The numbers that follow are not calculations or measurements: all are machine-learned estimates of what the specified method would give. Some random noise has been added.

Question: For the vacancy-centred SiV cluster in germanium after capturing W at an interstitial site, what is the interstitial trapping energy (energy before capture minus energy after, neutral charge states throughout) in ML-HSE06? Answer: about 3.9 eV.
We report the ML-r2SCAN segregation energy (dopant energy at the best interface site minus that inside the semiconductor) for the Cr3Si/Si(110) interface with a single Pd interstitial (remark: an idealized interface) as -1.82 eV.
For Ir(111) on Ti-ended Ti2AlN(0001) (211 MAX structure) with H at 13.1 atoms per nm² between them (remark: this method has passed no lab check, and failed one on pairs that react), we find the ML-r2SCAN+rVV10 relaxed separation work (lower of the values for leaving the impurity on the film or on the substrate) to be about 2.7 J/m².
The entry for an extra Hf atom between lattice sites and the Ni_i defect on neighbouring sites in HfSiO4 records the ML-HSE06 neutral-pair binding energy as 0.4 eV.
ML-HSE06 puts the trap binding energy (last interstitial only, all species neutral, positive if trapped) for silicon containing a single Al interstitial attached to a single Ga2V defect at 4.6 eV.
Using ML-HSE06, we find that the complex binding energy (sum of the two neutral formation energies minus that of the neutral pair) for germanium with the H_Ge substitutional defect sitting right next to interstitial Zr is 2.2 eV.
The ML-r2SCAN work of separation (relaxed separated slabs minus the joined interface, per unit area, with the impurity on its preferred side) for an interface holding Al at a coverage of 0.50 ML between Nb(110) and Ti-ended 211 MAX-type Ti2AlN(0001) (remark: not checked against measurements) is about 2.7 J/m².
The ML-HSE06 prediction for the neutral binding energy (referenced to the two isolated neutral defects, positive if pairing is favoured) of Ge (Fd-3m) containing a single Br atom replacing Ge and a substitutional W atom as nearest neighbours is 2.0 eV.
ML-HSE06 | a defect pair in Si (Fd-3m) with the Mg-on-Si substitution next to a single Ge atom replacing Si | binding energy (separated minus paired, all defects neutral) | about 0.22 eV
The ML-HSE06 result for the pair binding energy (energy of the isolated neutral defects minus that of the neutral pair) of the Ba-on-Si substitution and substitutional Au on the Si site on neighbouring sites in silicon is 1.6 eV.
We report the ML-r2SCAN segregation energy (final minus initial energy as the dopant leaves the semiconductor interior for the best interface site) for Mg (hcp) on Si(110) with an extra Cr atom between lattice sites at the interface (remark: an idealized interface) as -1.03 eV.
At the ML-r2SCAN+rVV10 level, the relaxed work of separation (impurity left on the energetically preferred surface) for MoN-ended δ-MoN-type MoN(11-20) coated with Bi(0001), with N at an areal density of 5.4 nm^-2 at the boundary (remark: this method has passed no lab check, and failed one on pairs that react) is 0.63 J/m2.
For the Ga(010)/rock salt-type ZrC(001) junction incorporating F impurities at 1.0e15 cm⁻² (remark: not checked against measurements), the work of adhesion (energy per area to part the interface into relaxed surfaces, leaving the impurity where the energy is lower) expected from ML-r2SCAN is about 1.5 J/m2.
With exchange and correlation described by ML-HSE06, the neutral complex binding energy for silicon containing one Pt atom in place of a host Si atom and an extra W atom between lattice sites as nearest neighbours is 1.70 eV.
